Crystal, Symmetry, Functional, Remark, Result
Ba0.8Zr0.2O1.2/Ge, -, ML-r2SCAN with hybrid band edges, a learned potential made the glass; this method failed a lab check, CBO (insulator − the semiconductor) 2.0 eV
Ti6RhPd5, Immm, ML-r2SCAN meta-GGA, -, plasma energy ħω_p 4.1 eV